Cu2BeSiS4 (I-42m), Ga on Si's site by ML-r2SCAN with HSE06 band edges (remark: further charges may be stable) => Ec − ε(-/0) 2.45 eV
Fe2Si2O7 (P622, No. 177), iron on the silicon site (Fe_{Si}) by ML-r2SCAN with HSE06 band edges (remark: further charges may be stable) => Ec − ε(-/0) 2.72 eV
Cu2InAlTe4 (I-4), Pt on In's site by ML-r2SCAN+rVV10 with HSE06 band edges (remark: further charges may be stable) => Ec − ε(-/0) 0.89 eV
Na4SnO4 (P-1), interstitial O by ML-r2SCAN with HSE06 band edges (remark: further charges may be stable) => Ec − ε(-/0) 1.28 eV
c-BN, carbon-on-nitrogen substitution (C_{N}) by ML-DD-RSH-CAM (remark: further charges may be stable) => Ec − ε(-/0) 4.91 eV
AgMg2InSe4 (I-42m, No. 121), silver monovacancy (V_{Ag}) by ML-HSE06 (remark: further charges may be stable) => Ec − ε(-/0) 1.86 eV
AcMg2NbN4 (Pmn21), C on N's site by ML-HSE06 (remark: further charges may be stable) => Ec − ε(-/0) 1.94 eV
Ni2GaSbO6 (I4/m, No. 87), nitrogen-on-oxygen substitution (N_{O}) by ML-DD-RSH-CAM (remark: further charges may be stable) => Ec − ε(-/0) 1.67 eV